Machine-learning estimates, not calculations

Crystal & Symmetry & Case & Theory & Fixed-charge binding energy for B_Al(0) + Fe_i(+2) → B_Al–Fe_i(+2) [eV] \\
\hline
wurtzite AlN & P63mc & single B atom replacing Al with the Fe_i defect as its nearest neighbour & estimated HSE06 & 1.35 \\